Surrogate-model predictions

B13C2(01-12)/cubic ZnS(110) junction by estimated r2SCAN+rVV10 (remark: this method failed a lab check: work of separation) → work of separation 1.96 J/m²
Tl(0001) on zinc blende-structured SiC(110) by estimated r2SCAN+rVV10 (remark: this method failed its lab check) → work of separation 1.22 J/m²
Cmcm BaPdS2(110) on P63mc ZnO(0001)A by estimated r2SCAN+rVV10 → work of separation 1.23 J/m²
PtCoO2(0001)/PrMg(111) junction by estimated r2SCAN+rVV10 → work of separation 5.32 J/m²